Calculated results with some random noise added

Compound & Space group & Case & Functional & Remark & Result \\
\hline
HfZrO4 & Pc & Sc on Hf's site next to Sr on Hf's site, an ordered alloy & approximate HSE06 & the host may rearrange around Sc_Hf–Sr_Hf(+2); the host may rearrange around Sc_Hf(+1); the host may rearrange around Sr_Hf(+2) & binding energy evaluated at the host's own trapped hole's level 0.32 eV \\
wurtzite GaN & - & extra F atom between lattice sites and the O-on-N substitution on neighbouring sites & approximate HSE06 & O_N–F_i(+2) can rearrange into a lower defect; F_i can rearrange into a lower defect & binding energy of the pair in charge state +2 -0.35 eV \\
silicon & - & nearest-neighbour pair of one Zn atom in place of a host Si atom and an extra Na atom between lattice sites & approximate HSE06 & - & binding energy (positive if they attract) (Fermi level at the valence band's top) 0.48 eV \\
rhombohedral LaAlO3 & - & Ca on La's site next to Sr on La's site & approximate HSE06 & - & binding energy (positive if they attract) (Ca_La(+1) + Sr_La(0) → Ca_La–Sr_La(+1)) 0.31 eV \\
cubic In2O3 & - & complex of Sn on the In site and a Ti atom occupying an In site & approximate HSE06 & - & binding energy (positive if they attract) (Fermi level at the host's own trapped hole's level) -0.63 eV \\
hexagonal La2O3 & - & F substituting for O beside Al substituting for La & approximate HSE06 & - & binding energy for Al_La(-1) + F_O(+1) → Al_La–F_O(0) 0.08 eV \\
crystalline InGaZnO4, with Ga and Zn ordered in rows & - & nearest-neighbor pair of an O_i interstitial and a Sn_Ga substitution & approximate HSE06 & - & binding energy of the neutral pair 0.69 eV \\
4H-SiC & - & Mg on Si's site next to Mg on Si's site & approximate HSE06 & Mg_Si–Mg_Si can rearrange into a lower defect & pair binding energy (Mg_Si(-1) + Mg_Si(0) → Mg_Si–Mg_Si(-1)) 0.06 eV \\
beta-Si3N4 & P63/m & one Ti atom in place of a host Si atom with one H atom in an interstitial position as its nearest neighbour & approximate HSE06 & some electrons of Ti_Si–H_i(-3) may be the host's own & binding energy of the pair in charge state -3 -0.47 eV \\
fluorite CaF2 & - & yttrium at a calcium site next to a F_i interstitial & approximate HSE06 & the host may rearrange around Y_Ca–F_i(-1) & binding energy of the -1 complex 0.25 eV \\
zircon, ZrSiO4 & - & vacant Si site next to a H_i interstitial & approximate HSE06 & the host may rearrange around v_Si–H_i(+1); v_Si(0) can rearrange into a lower defect; the host may rearrange around v_Si(0); v_Si can rearrange into a lower defect & complex binding energy with E_F at the valence band's top 2.25 eV \\
zinc-blende GaAs & - & Cu on Ga's site next to interstitial Li & approximate HSE06 & - & fixed-charge binding energy (q = -1) 0.95 eV \\